Estimated by a model fitted to DFT

We ran estimated HSE06 on one Mo atom in place of a host Hf atom adjacent to the Sr_Hf substitutional defect in monoclinic HfO2 and found that its binding energy (positive if they attract) (between neutral defects) is 4.6 eV.
We ran estimated HSE06 on Si in place of one C atom beside a B_C substitution in diamond and found that its energy released by the reaction B_C(-1) + Si_C(0) → B_C–Si_C(-1) is -1.37 eV.
When Nb on the Si sublattice directly beside the C_O substitutional defect in low quartz (SiO2) is calculated with ML-predicted HSE06, the neutral complex dissociation energy is 2.28 eV.
We ran ML-predicted HSE06 on substitutional Pd on the Si sublattice paired with interstitial N in silicon and found that its equilibrium binding energy at the conduction band's bottom is 1.22 eV.
When a complex of fluorine substituting for carbon and fluorine at a carbon site in 4H-SiC is calculated with ML-HSE06, the energy lowering upon pairing, F_C(+1) + F_C(+1) → F_C–F_C(+2) is 0.93 eV.
We ran estimated HSE06 on lithium substituting for gallium paired with a Sn_Ga substitution in wurtzite GaN in P63mc and found that its charge-conserving binding energy for Li_Ga(-2) + Sn_Ga(+1) → Li_Ga–Sn_Ga(-1) is 1.01 eV.
We ran surrogate HSE06 on substitutional Ba on the Zr sublattice next to a W_Zr substitution in monoclinic ZrO2 and found that its binding energy for E_F pinned at mid-gap is 1.21 eV.
We ran surrogate HSE06 on the Mg_Zn-Zr_Zn complex in zinc-blende ZnSe in F-43m and found that its binding energy of the pair in charge state +1 is 0.08 eV.
When barium substituting for gallium next to substitutional oxygen on the phosphorus sublattice in zinc-blende GaP is calculated with ML-HSE06, the binding energy (positive if they attract) (Ba_Ga(-1) + O_P(0) → Ba_Ga–O_P(-1)) is 1.53 eV.
When a nearest-neighbor pair of Si on the Ti site and F on the O site in anatase TiO2 in I41/amd is calculated with ML-HSE06, the binding energy at E_F = the conduction band's bottom is 0.07 eV.
When Zr on the Si sublattice immediately neighbouring the Ga_Si substitutional defect in β-Si3N4 is calculated with ML-predicted HSE06, the reaction energy gain for Ga_Si(-1) + Zr_Si(-2) → Ga_Si–Zr_Si(-3) is -0.98 eV.
We ran ML-predicted HSE06 on the As_Al-C_N pair in wurtzite AlN and found that its binding energy (Fermi level at mid-gap) is 2.54 eV.